Cr9Si4Te2Br10 in R-3m
functional: ML-r2SCAN+rVV10
lowest principal unscreened plasma frequency: 0.10 eV

Sc3TaCu6Ir3Rh9 in P6/mmm
functional: ML-DFT (r2SCAN)
width of the hyperbolic region: 0.000 eV